Hf2Nb3Sn2O4 in P-3m1
functional: ML-r2SCAN meta-GGA
total magnetic moment per atom: 0.000 Bohr magnetons per atom

Ba2YGaO5 in P21/c
functional: ML-r2SCAN meta-GGA
total magnetic moment per atom: 0.000 Bohr magnetons per atom